{"formula": "HfNiIrF", "sg": "Pmmm", "xc": "ML-r2SCAN", "plasma energy [eV]": 3.27}
{"formula": "Ge3N4(10-10)/Si(110) junction, fit 2", "xc": "ML-r²SCAN+rVV10 with HSE06 band edges", "valence band step from Si to Ge3N4 [eV]": -1.46}
{"formula": "monoclinic strontium aluminum phosphide Sr3Al2P4", "sg": "C2/c", "case": "point defect B(P)", "xc": "ML-r²SCAN with HSE06 band edges", "remark": "further charges may be stable", "acceptor ionization energy (0/-) [eV]": 0.82}
{"formula": "tetragonal tungsten iridium indium boride WIr12In3B2", "sg": "I4/mmm", "xc": "ML-r²SCAN+rVV10", "predicted E_gap [eV]": 0.00}
{"formula": "Hf5Ga3 on an InAs(110) substrate", "xc": "ML-r²SCAN with HSE06 band edges", "remark": "this method failed a lab check", "electron barrier height [eV]": -0.50}
{"formula": "orthorhombic titanium iridium boride TiIrB4", "sg": "Pbam", "xc": "ML-r2SCAN", "plasma energy [eV]": 3.30}
{"formula": "rhombohedral gadolinium hafnium oxide Gd4Hf3O12", "sg": "R3c", "xc": "ML-r2SCAN", "valence-band hole effective mass [m_0]": 6.2}
{"formula": "monoclinic La4LiSbTe2", "sg": "P2/m", "xc": "ML-r²SCAN+rVV10", "plasma energy [eV]": 2.44}